Surrogate-model predictions for real and hypothetical materials.

| crystal | method | remark | static dielectric constant |
|---|---|---|---|
| glassy GeAsTe (atomic ratio Ge:As:Te = 52:20:28) | ML-DFT (r2SCAN) | a learned potential made the glass | 26 |
| glassy In–W–Ga–O (17.3 at.% In, 13.2 at.% W, 1.6 at.% Ga and 67.9 at.% O) | ML-DFT (r2SCAN) | a learned potential made the glass | 13 |
| amorphous H60P40 oxide | ML-DFT (r2SCAN) | a learned potential made the glass | 5.3 |
| amorphous Sn27Se73 | ML-DFT (r2SCAN) | a learned potential made the glass | 14 |